Estimates for ideal, clean interfaces

[ML-predicted r²SCAN+rVV10] cubic SiGe(110) on top of rhombohedral LaAlO3(10-14): work of separation = 2.24 J/m²
[ML-predicted r²SCAN+rVV10] rhombohedral La2GeI2(0001) on top of cubic GaAs(111)A: work of separation = 0.22 J/m²
[ML-predicted r²SCAN+rVV10] Pm-3n W(110) on P63/mcm Zr5Ge3(10-10): work of separation = 4.24 J/m²
[ML-predicted r²SCAN+rVV10] tetragonal Zr2Ni(110) on top of orthorhombic BaPd(010): work of separation = 1.67 J/m²
[ML-predicted r²SCAN+rVV10] rhombohedral IrF3(10-11) on top of cubic SrTe(100): work of separation = 1.51 J/m²
[ML-predicted r²SCAN+rVV10] cubic MgPd(110) on top of trigonal CaMg2Sb2(10-11) (remark: this method failed a lab check: work of separation): work of separation = 1.16 J/m²
[ML-predicted r²SCAN+rVV10] monoclinic NbSb2(20-1) on top of hexagonal Hf(0001): work of separation = 2.99 J/m²
[ML-predicted r²SCAN+rVV10] cubic HfO2(111) on top of rhombohedral RbYS2(10-14): work of separation = 0.83 J/m²
[ML-predicted r²SCAN+rVV10] antifluorite Ir2P(100) on top of CaCu5-type YCo5(10-10): work of separation = 4.9 J/m²
[ML-predicted r²SCAN+rVV10] cubic BaNbO3(100) on top of cubic Cu3Au(100): work of separation = 1.82 J/m²
[ML-predicted r²SCAN+rVV10] cubic ZrB12(100) on top of cubic MnS(100) (remark: this method failed a lab check: work of separation): work of separation = 1.72 J/m²
[ML-predicted r²SCAN+rVV10] hcp Tl(10-10) on top of bcc Mo(110): work of separation = 2.18 J/m²
[ML-predicted r²SCAN+rVV10] α-Pa(110) on top of tetragonal RbAgO(110) (remark: this method failed a lab check: work of separation): work of separation = 3.6 J/m²
[ML-predicted r²SCAN+rVV10] Ga(010)–BaO-terminated BaSnO3(001) interface (remark: this method failed a lab check: a work of adhesion's change between two substrates): work of separation = 0.93 J/m²
[ML-predicted r²SCAN+rVV10] Zr(0001)–HfSi(111) interface (remark: this method has passed no lab check, and failed one on pairs that react): work of separation = 3.56 J/m²
[ML-predicted r²SCAN+rVV10] Chevrel-phase Mo3Te4(01-12) on top of cubic BeSe(110) (remark: this method failed a lab check: work of separation): work of separation = 0.33 J/m²
[ML-predicted r²SCAN+rVV10] orthorhombic LaRh(010) on top of tetragonal ZnSnP2(110) (remark: this method failed a lab check: work of separation): work of separation = 1.77 J/m²
[ML-predicted r²SCAN+rVV10] bcc Nb(100) on top of monoclinic TaON(100) (remark: this method failed a lab check: work of separation): work of separation = 2.78 J/m²
[ML-predicted r²SCAN+rVV10] C2/m CoGe(100) on R-3 SbI3(10-11) (remark: this method failed a lab check: work of separation): work of separation = 0.93 J/m²
[ML-predicted r²SCAN+rVV10] fcc Pt(111) on top of rhombohedral InSe(0001) (remark: this method failed a lab check: work of separation): work of separation = 0.86 J/m²
[ML-predicted r²SCAN+rVV10] monoclinic CuAl(001) on top of trigonal La2O2Se(0001) (remark: this method failed a lab check: work of separation): work of separation = 1.28 J/m²
[ML-predicted r²SCAN+rVV10] cubic YPt3(100) on top of orthorhombic Hf3AlN(021): work of separation = 5.72 J/m²
[ML-predicted r²SCAN+rVV10] trigonal CaCd2P2(0001) on top of cubic Rb2O(111): work of separation = 0.58 J/m²
[ML-predicted r²SCAN+rVV10] orthorhombic Ti3B4(001) on top of hexagonal YCuO2(10-10) (remark: this method failed a lab check: work of separation): work of separation = 1.8 J/m²
[ML-predicted r²SCAN+rVV10] Im-3m Fe(110) on Pm-3m K3OI(100) (remark: this method failed a lab check: work of separation): work of separation = 1.46 J/m²
[ML-predicted r²SCAN+rVV10] cubic HoTl(111) on top of loellingite FeAs2(001) (remark: this method failed a lab check: work of separation): work of separation = 2.66 J/m²
[ML-predicted r²SCAN+rVV10] C49 ZrSi2(010) on top of orthorhombic MgTi2O5(110) (remark: this method failed a lab check: work of separation): work of separation = 1.97 J/m²
[ML-predicted r²SCAN+rVV10] orthorhombic NbB(001) on top of hexagonal V2AlC(10-10): work of separation = 2.73 J/m²
[ML-predicted r²SCAN+rVV10] α-Ga(111) on top of rhombohedral GaF3(10-14) (remark: this method failed a lab check: work of separation): work of separation = 0.69 J/m²
[ML-predicted r²SCAN+rVV10] trigonal Ag2F(10-10) on top of TiO2(101) [P42/mnm] (remark: this method failed a lab check: work of separation): work of separation = 1.23 J/m²
[ML-predicted r²SCAN+rVV10] Al(111) on NiSi(111) (MnP structure) (remark: this method has passed no lab check, and failed one on pairs that react): work of separation = 2.67 J/m²
[ML-predicted r²SCAN+rVV10] NiAl(110)–Li-terminated LiAlO2(101) interface (remark: this method failed a lab check: a work of adhesion's change between two substrates): work of separation = 0.88 J/m²